# Approximate values from a learned model for possibly hypothetical materials (not first-principles results)

With ML-DFT (r2SCAN), we obtain for Co2HfIr (space group P4/mmm) a ΔE_f with SOC of -0.40 eV per atom.

With ML-DFT (r2SCAN), we obtain for Fe2IrZr (space group Pmm2) a ΔE_f with SOC of -0.34 eV per atom.

Calculations on Ir8V (space group I4/mmm) with ML-DFT (r2SCAN) yield a ΔE_f with SOC of -0.22 eV per atom.

Calculations on As2HfS7 (space group Fddd) with ML-r²SCAN+rVV10 yield a ΔE_f with SOC of -0.58 eV per atom.